crystal & functional & valence band offset of the film with respect to the substrate [eV] \\
\hline
CrN(100)/RbAlF$_{4}$(001) stack & ML-r²SCAN+rVV10 with HSE06 band edges & 2.21 \\
InGaO$_{3}$(0001)/CuBSe$_{2}$(103) stack, coincidence cell 3 & ML-r²SCAN+rVV10 with HSE06 band edges & -3.00 \\
P63mc BeO(10-10) on C2/c ZnSiO3(100) & ML-r²SCAN+rVV10 with HSE06 band edges & -0.26 \\
LaAsTe(001)/HfSe$_{2}$(0001) stack & ML-r²SCAN+rVV10 with HSE06 band edges & 0.80 \\